formula, space group, method, remark, highest zone-center phonon frequency [cm-1]
Cs2TiS3, "Cmcm, orthorhombic", ML-r2SCAN+rVV10, without LO-TO splitting, 450
SrNiAsF, P4/nmm, ML-DFT-r2SCAN, without LO-TO splitting, 301
Sc2AlC MAX phase, -, ML-DFT-r2SCAN, without LO-TO splitting, 534
Ba4CaMn2MoO12, "P-1, triclinic", ML-r2SCAN+U, without LO-TO splitting, 805
TaNiB3, "Cmcm, orthorhombic", ML-DFT-r2SCAN, without LO-TO splitting, 862
K2Mo2O7, Cmce, ML-r2SCAN0, without LO-TO splitting, 1009
Sr3NbON3, "R3m, rhombohedral", ML-DFT-r2SCAN, without LO-TO splitting, 828
V2Ni4O11, P-1, ML-r2SCAN+U, without LO-TO splitting, 953
SnLu2PdO5, P4/mbm, ML-DFT-r2SCAN, without LO-TO splitting, 712
LuMgAgS3, "R3m, rhombohedral", ML-HSEsol, without LO-TO splitting, 369
Se2Bi4CuPtO10, "P2_1/c, monoclinic", ML-DFT-r2SCAN, without LO-TO splitting, 722
Na6ZnS4, "P6_3mc, hexagonal", ML-DFT-r2SCAN, without LO-TO splitting, 305
TiPb(PO4)2, "P2_1/m, monoclinic", ML-DFT-r2SCAN, without LO-TO splitting, 1203
CsNiF3, "Cmcm, orthorhombic", ML-r2SCAN+U, without LO-TO splitting, 469
SiNi6Te6Pd4Se6, "R-3m, rhombohedral", ML-DFT-r2SCAN, without LO-TO splitting, 332
NbSnP2HCl8O5, "Pnma, orthorhombic", ML-PBEsol+U, without LO-TO splitting, 2680
Pd8La2As, "P4/mmm, tetragonal", ML-DFT-r2SCAN, without LO-TO splitting, 211
CoTi(AsO4)2, P-1, ML-r2SCAN+U, without LO-TO splitting, 918
Sr10Al3In2O10F5, R-3m, ML-DFT-r2SCAN, without LO-TO splitting, 752
LiMg6ScO8, "Fm-3m, cubic", ML-DFT-r2SCAN, without LO-TO splitting, 651
La2CoO4, "I4/mmm, tetragonal", ML-r2SCAN+U, without LO-TO splitting, 627
AgPbCl3, Cm, ML-r2SCAN+rVV10, without LO-TO splitting, 224
SrNiF4, "Cmc2_1, orthorhombic", ML-r2SCAN+U, without LO-TO splitting, 513
Rb2CuF5, "P4/ncc, tetragonal", ML-DFT-r2SCAN, without LO-TO splitting, 573
K4Nb2S11, "Pca2_1, orthorhombic", ML-r2SCAN+rVV10, without LO-TO splitting, 526
C28H34, "P4/nbm, tetragonal", ML-DFT-r2SCAN, without LO-TO splitting, 3355
LaSc3O6, C2/c, ML-DFT-r2SCAN, without LO-TO splitting, 675
Ca2P2S6, "P2_1/c, monoclinic", ML-r2SCAN+rVV10, without LO-TO splitting, 612
K4(NO3)2·3H2O, "C2/c, monoclinic", ML-r2SCAN+rVV10, without LO-TO splitting, 3368
AcTaO4, "P2/c, monoclinic", ML-DFT-r2SCAN, without LO-TO splitting, 800
V4Mo3Fe, P2, ML-DFT-r2SCAN, without LO-TO splitting, 329
Ba3InGa2O8, "Cm, monoclinic", ML-r2SCANh, without LO-TO splitting, 758